ML estimates for materials that may not exist (not calculations):

We ran an ML model of a dielectric-dependent hybrid + SOC on NaTaO3/LaLuO3 on AgSbO3(001) (remark: this method failed a lab check) and found that its hole barrier from the first layer into the second is -0.76 eV.
We ran ML-r²SCAN on ZrB$_{12}$ deposited on ZnSe (110) and found that its interface energy is 1.71 J/m².
We ran ML-r2SCAN+rVV10 on Fm-3m Fe3Si(110) on Fm-3m MgO(100), fit 2 (remark: this method failed a lab check) and found that its work of separation is 0.79 J/m².
When rhombohedral Sn$_{3}$As(01$\bar{1}$2) in #167 is calculated with ML-r²SCAN, the work function is 4.26 eV.
We ran ML-r²SCAN on Si$_{0.47}$Ta$_{0.32}$Sc$_{0.12}$Mg$_{0.09}$O$_{2.01}$ glass (remark: a learned potential made the glass) and found that its estimated gap with tail states is 3.95 eV.
When triclinic CsNa$_{2}$LiMn$_{2}$Te$_{4}$ in #2 is calculated with ML-r2SCAN+rVV10, the mean lattice thermal conductivity with one isotope of each element at 300 K by the Boltzmann equation in r2SCAN is 0.67 W/(m K).
When monoclinic hafnium tin telluride HfSnTe4 in C2/m is calculated with ML-r2SCAN+rVV10 (remark: without LO-TO splitting), the top optical phonon is 181 cm⁻¹.
We ran ML-HSE06 on monoclinic AgAuN$_{3}$(001) in #12 (from the bulk band edges) and found that its ionization potential is 5.52 eV.